Formula & Space group & System & Functional & Remark & VBM depth below vacuum [eV] \\
\hline
ordered Ba$_{0.75}$Ca$_{0.25}$TiO$_{3}$(20$\bar{3}$) slab & No. 5 & - & ML-r2SCAN meta-GGA & - & 5.80 \\
BiNiY(111) slab & No. 216 & - & ML-r²SCAN+rVV10 & - & 4.06 \\
lithium aluminum selenide (LiAlSe2) & R-3m & (10-14)-oriented surface & ML-r²SCAN+rVV10 & - & 5.69 \\
Fr$_{2}$ZrP$_{2}$O$_{8}$(0001) slab & No. 164 & - & ML-r²SCAN+rVV10 & - & 5.26 \\
Ga$_{2}$La$_{2}$PbBaO$_{8}$(100) slab & No. 4 & - & ML-r²SCAN+rVV10 & - & 5.34 \\
BeZnSe2 & Pnma & (101) surface & ML-r2SCAN meta-GGA & - & 5.99 \\
PrY3O6 & P21/m & (30-1) surface & ML-r²SCAN+rVV10 & 4f levels left out & 5.87 \\
ZrAlMgCaLiN$_{4}$(100) slab & No. 77 & - & ML-r²SCAN+rVV10 & - & 3.61 \\
ordered Cs$_{6}$SrBi$_{3}$I$_{1.5}$Br$_{4}$Cl$_{14.5}$(111) slab & No. 2 & - & ML-r2SCAN meta-GGA & - & 5.94 \\
MgFe2O4 & Imma & (110) surface & ML-r2SCAN meta-GGA & - & 5.10 \\
Rb$_{2}$Mg$_{3}$H$_{8}$(11$\bar{3}$) slab & No. 12 & - & ML-r2SCAN meta-GGA & - & 4.88 \\
AlKH$_{4}$P$_{4}$O$_{14}$(10$\bar{1}$) slab & No. 2 & - & ML-r²SCAN+rVV10 & - & 7.43 \\
HgBeS2 & Pna21 & (210) surface & ML-r²SCAN+rVV10 & - & 6.30 \\
KSrScMoO6 & P4/nmm & (001) surface & ML-r2SCAN meta-GGA & - & 4.47 \\
Li2CdGeS4 & Pmn21 & (010) surface & ML-r²SCAN+rVV10 & - & 6.24 \\
TiP2O7 & P21/c & (010) surface & ML-r2SCAN meta-GGA & - & 8.80 \\
BiAc$_{3}$O$_{6}$(0001) slab & No. 148 & - & ML-r2SCAN meta-GGA & - & 3.52 \\
Ca3PN & Pm-3m & (110) surface & ML-r2SCAN meta-GGA & - & 1.89 \\
CuPO$_{3}$F(101) slab & No. 2 & - & ML-r2SCAN meta-GGA & - & 7.45 \\
ordered PtS$_{2.5}$Te$_{0.5}$(100) slab & No. 2 & - & ML-r²SCAN+U & - & 5.48 \\
Mo$_{3}$ZrS$_{8}$(11$\bar{2}$0) slab & No. 156 & - & ML-r2SCAN meta-GGA & - & 5.14 \\
TiCaSrO$_{4}$(001) slab & No. 129 & - & ML-r²SCAN+rVV10 & - & 4.36 \\
CuYOS(10$\bar{2}$) slab & No. 14 & - & ML-r²SCAN+rVV10 & - & 4.19 \\
TiSnO$_{4}$(130) slab & No. 15 & - & ML-r2SCAN meta-GGA & - & 7.57 \\